Approximate values from a learned model for known or invented materials:

Q: What does ML-r2SCAN meta-GGA give for Ba<sub>3</sub>InN (No. 2)?
A: The formation energy per atom is -0.53 eV atom⁻¹.

Q: What does ML-r2SCAN+rVV10 give for C<sub>14</sub>H<sub>14</sub>SnN<sub>4</sub>S<sub>2</sub> (No. 14)?
A: The formation energy per atom is -0.01 eV atom⁻¹.

Task: estimate the ML-HSE06 hybrid DFT result for In<sub>6</sub>MoO<sub>12</sub> (No. 148).
Answer: formation energy per atom -1.67 eV atom⁻¹

Task: estimate the ML-r2SCAN meta-GGA result for NbVMn<sub>4</sub> (No. 216).
Answer: formation energy per atom 0.05 eV atom⁻¹

Task: estimate the ML-r2SCAN meta-GGA result for La<sub>2</sub>Ga<sub>5</sub> (No. 65).
Answer: formation energy per atom -0.68 eV atom⁻¹

Task: estimate the ML-r2SCAN+rVV10 result for CsRb<sub>2</sub>CaBr<sub>5</sub> (No. 71).
Answer: formation energy per atom -2.12 eV atom⁻¹

Q: What does ML-r2SCAN meta-GGA give for CuMnCl<sub>4</sub> (No. 82)?
A: The formation energy per atom is -1.13 eV atom⁻¹.

Q: What does ML-r2SCAN meta-GGA give for ZnMnSnS<sub>4</sub> (No. 74)?
A: The formation energy per atom is -0.79 eV atom⁻¹.